# Learned estimates of DFT results for possibly hypothetical materials

[ML-r2SCAN+rVV10] amorphous antimony-tellurium-sulfur (28 at.% Sb, 26 at.% Te and 46 at.% S) (remark: a learned potential made the glass): Young's modulus (Y) = 20 GPa
[ML-r2SCAN+rVV10] a-Ta22.4Al5.7Nb2.1O69.8 (remark: a learned potential made the glass): Young's modulus (Y) = 91 GPa
[ML-r2SCAN+rVV10] amorphous indium-germanium-tellurium (11 at.% In, 41 at.% Ge and 48 at.% Te) (remark: a learned potential made the glass): Young's modulus (Y) = 32 GPa
[ML-r2SCAN+rVV10] amorphous Si76Ca24 oxynitride with 39% N (remark: a learned potential made the glass): Young's modulus (Y) = 113 GPa